A fitted model's guesses for materials that may not exist (not simulated directly).

When the NaTaO3/Sr0.5Pb0.5TiO3 heterojunction, coherently strained to (001)-oriented SrTiO3 is calculated with an ML model of a dielectric-dependent hybrid + spin-orbit coupling (remark: this method failed a lab check), the conduction-band edge of Sr0.5Pb0.5TiO3 above that of NaTaO3 is -0.5 eV.
When NaTa0.75Nb0.25O3/KNbO3 on LaScO3(001) is calculated with an ML model of a dielectric-dependent hybrid + spin-orbit coupling (remark: this method failed a lab check), the conduction-band edge of KNbO3 above that of NaTa0.75Nb0.25O3 is -0.6 eV.
When the K0.5Ag0.5NbO3/SrSnO3 heterojunction, coherently strained to (001)-oriented AgNbO3 is calculated with an ML model of a dielectric-dependent hybrid + spin-orbit coupling (remark: this method failed a lab check), the conduction-band edge of SrSnO3 above that of K0.5Ag0.5NbO3 is 0.9 eV.
When the β-AlIn0.5Ga0.5O3/β-Al0.75In0.5Ga0.75O3 heterojunction, coherently strained to (−201)-oriented β-Al1.5Sc0.5O3 is calculated with an ML model of a dielectric-dependent hybrid + spin-orbit coupling (remark: this method failed a lab check), the conduction-band edge of β-Al0.75In0.5Ga0.75O3 above that of β-AlIn0.5Ga0.5O3 is -0.1 eV.
When β-In0.5Ga1.5O3/β-Al0.25In0.25Ga1.5O3 on β-Ga2O3(010) is calculated with an ML model of a dielectric-dependent hybrid + spin-orbit coupling (remark: this method failed a lab check), the conduction-band edge of β-Al0.25In0.25Ga1.5O3 above that of β-In0.5Ga1.5O3 is 0.5 eV.
We ran an ML model of a dielectric-dependent hybrid + spin-orbit coupling on the β-Al0.75In0.25GaO3/β-In0.5Ga1.5O3 heterojunction, coherently strained to (−201)-oriented β-Ga2O3 (remark: this method failed a lab check) and found that its conduction-band edge of β-In0.5Ga1.5O3 above that of β-Al0.75In0.25GaO3 is -0.7 eV.
We ran an ML model of a dielectric-dependent hybrid + spin-orbit coupling on the BaSnO3/LaScO3 heterojunction, coherently strained to (001)-oriented BiAl0.25Sc0.75O3 (remark: this method failed a lab check) and found that its conduction-band edge of LaScO3 above that of BaSnO3 is 3.2 eV.
We ran an ML model of a dielectric-dependent hybrid + spin-orbit coupling on the PbZr0.25Ti0.75O3/NaSbO3 heterojunction, coherently strained to (001)-oriented PbTiO3 (remark: this method failed a lab check) and found that its conduction-band edge of NaSbO3 above that of PbZr0.25Ti0.75O3 is -1.2 eV.
We ran an ML model of a dielectric-dependent hybrid + spin-orbit coupling on the Ca0.5Pb0.5Zr0.5Ge0.5O3/PbTiO3 heterojunction, coherently strained to (001)-oriented Ca0.5Pb0.5Sn0.5Ti0.5O3 (remark: this method failed a lab check) and found that its conduction-band edge of PbTiO3 above that of Ca0.5Pb0.5Zr0.5Ge0.5O3 is -2.0 eV.
We ran an ML model of a dielectric-dependent hybrid + spin-orbit coupling on the β-AlIn0.25Ga0.75O3/β-Al1.25In0.5Ga0.25O3 heterojunction, coherently strained to (001)-oriented β-Al1.25Ga0.75O3 (remark: this method failed a lab check) and found that its conduction-band edge of β-Al1.25In0.5Ga0.25O3 above that of β-AlIn0.25Ga0.75O3 is -0.2 eV.
We ran an ML model of a dielectric-dependent hybrid + spin-orbit coupling on the β-Al1.5In0.25Ga0.25O3/β-Al1.25Sc0.25Ga0.5O3 heterojunction, coherently strained to (001)-oriented β-Ga2O3 (remark: this method failed a lab check) and found that its conduction-band edge of β-Al1.25Sc0.25Ga0.5O3 above that of β-Al1.5In0.25Ga0.25O3 is 0.4 eV.
When the β-Al0.25In0.25Ga1.5O3/β-Al1.5Ga0.5O3 heterojunction, coherently strained to (010)-oriented β-Al1.25Ga0.75O3 is calculated with an ML model of a dielectric-dependent hybrid + spin-orbit coupling (remark: this method failed a lab check), the conduction-band edge of β-Al1.5Ga0.5O3 above that of β-Al0.25In0.25Ga1.5O3 is 1.7 eV.